Estimates, from a fitted model

Columns: ML-estimated band gap energy [eV]; ML-estimated formation enthalpy [eV atom⁻¹]; ML-estimated thermal conductivity [W/(m K)]; ML-estimated volume per atom [Å³]; ML-estimated Debye temperature [K]
cesium rubidium cadmium bromide (Cs0.99Rb0.01CdBr3), 4.1 -1.55 0.434 34 139
Zn6O5Br0.04Cl1.96, 3.7 -1.71 4.52 15.1 318
potassium yttrium silver selenide (K2Y3AgSe6), 2.2 -1.78 1.32 27 227
potassium silver indium oxide (K0.4Ag0.6InO2), 2.6 -1.51 3.75 14.7 313
NiPS1.8Se1.2, 1.5 -0.39 5.6 19.7 208
AlTa4Se7.8S0.2, 0.22 -0.95 1.66 21 238
holmium manganese iron oxide (HoMnFeO5), 1.4 -2.55 2.88 11.0 499
CuTi(AsO4)2 (C2/m, No. 12), 2.6 -1.78 3.30 12.3 419
CrTe(SeO3)3, 2.8 -1.17 1.68 14.4 296
Rb3Ga3Si7Se20, 2.7 -0.83 0.76 27 195
Cu2Cd0.92Sc0.08SnS4, 1.4 -0.56 2.72 21 270
KCrIn2CoS6, 1.5 -0.87 1.31 23 235
Rb2Ge(OH)6, 5.3 -1.48 1.00 11.9 309
Zr2GeO8, 4.9 -2.63 5.5 12.6 529
Eu3Ag2Si2Se8, 2.2 -1.23 0.79 26 193
LaMnF3, 3.8 -3.48 2.35 14.8 347
TmMnBr3, 3.2 -1.69 1.15 29 152
NdH0.59O1.41 (Fm-3m, No. 225), 4.1 -3.06 2.92 13.4 380
terbium scandium selenide (TbScSe3), 1.2 -2.01 1.24 24 254
BiSb0.94In0.06Te3, 0.21 -0.15 0.94 33 160
lead copper sulfide (Pb0.96Cu0.04S) (Fm-3m, No. 225), 0.51 -0.49 1.69 26 186
Sc2ZnSe1.1S2.9, 1.9 -1.78 2.90 21 328
Cs6YPd3Br12F9, 1.6 -1.81 0.61 29 127
rubidium niobium lanthanum oxide (RbNbLa2O6), 4.3 -3.25 1.55 16.4 327